Read every value below as a machine-learned estimate of what the stated method would give, not as a calculation or measurement. Some random noise has been added.

The short answer is that the estimated r2SCAN+rVV10 work of separation after relaxation for the Cu(111)/HfSiO4(100) (zircon structure) junction incorporating 7.7 atoms/nm² of O (remark: this method failed a lab check: a work of adhesion's change between two substrates) is about 1.53 J/m².
This section concerns a vacant Cu site directly beside a single Cl interstitial in cuprite Cu2O, whose neutral-pair binding energy in estimated HSE06 is about 1.35 eV.
In this work, the binding energy for one Ni atom in an interstitial position immediately neighbouring an empty Al lattice site in α-Al2O3 (remark: all defects neutral) at the estimated HSE06 level is about 10.8 eV.
In estimated r2SCAN+rVV10, the relaxed work of adhesion associated with the TiAl(101)/polar orthorhombic hafnia-type HfO2(210) boundary decorated with O at a coverage of 0.69 ML (remark: this method failed a lab check: a work of adhesion's change between two substrates) is 1.0 J/m².
Turning to the Sb(0001)/CuAl2-type Ta2Si(101) junction incorporating H at 1/2 monolayer coverage (remark: not checked against measurements), the estimated r2SCAN relaxed film-substrate work of separation amounts to 1.42 J/m².
The table lists the estimated r2SCAN segregation energy for a single N atom replacing Si at an interface site in the Ta2AlC (MAX phase)/Si(111) stack (remark: an idealized interface) as -3.5 eV.
System: a cluster of two Se substituted next to a vacancy in silicon after capturing interstitial Cu; functional: estimated HSE06; capture energy (drop in energy on adding one neutral interstitial to the neutral cluster): 2.82 eV.
For the Ir/Si(111) heterointerface hosting Fe at an interstitial site (remark: an idealized interface), the dopant segregation energy at the estimated r2SCAN level of theory is -1.3 eV.
The entry for the Pt(111)/wurtzite-type ZnO(10-10) stack with F at a dose of 1.3e15 cm^-2 between the layers (remark: this method failed a lab check: a work of adhesion's change between two substrates) records the estimated r2SCAN+rVV10 work of separation after relaxation as 1.6 J/m².
Evaluating the best-site segregation energy for the Zn_i defect sitting between the Mo film and the Si(001) surface (remark: an idealized interface) with estimated r2SCAN gives -1.62 eV.
We consider an overlayer of Fe(110) on NaCl(110) (rock salt structure) with 0.33 ML of S at the buried interface (remark: not checked against measurements), for which the estimated r2SCAN interfacial work of separation (both surfaces relaxed, impurity retained by the one that binds it more strongly) is 0.0 J/m².
In the case of the F interstitial and an extra Ni atom between lattice sites side by side in MoS2 (P63/mmc), the pair stabilization energy (energy saved by combining two neutral defects into a neutral complex) from estimated HSE06 is 1.20 eV.
In this work, the neutral-pair binding energy for the nearest-neighbour configuration of substitutional Fe and the Pt_Ge substitutional defect in Ge at the estimated HSE06 level is 0.23 eV.
According to estimated r2SCAN+rVV10, the work of separation (relaxed separated slabs minus the joined interface, per unit area, with the impurity on its preferred side) for Ta(110)/BaO-ended cubic perovskite-type BaTiO3(001) with 13.7 atoms of Mg per square nanometre between film and substrate (remark: this method failed a lab check: a work of adhesion's change between two substrates) equals 0.79 J/m².
